Surrogate-model predictions for real and hypothetical materials (not simulated directly).

With ML-r2SCAN+rVV10 shifted to the HSE06 gap, we obtain for NaRuBr2F4 (P-421m) a predicted energy difference ΔE (absorption onset minus band gap) of 0.055 eV.